ML estimates for known or invented materials (not first-principles results)

- monoclinic La₂PtSb in P2₁/m, #11: ML-r2SCAN G 27.3 GPa
- hexagonal ordered V₂Zn₀.₅Mg₀.₅C in P6̄m2, #187: ML-r2SCAN G 98 GPa
- CsZn4B3N6 in P-1: ML-r2SCAN G 29.9 GPa
- Sr2PtH5 in I4mm: ML-r2SCAN+rVV10 G 26.8 GPa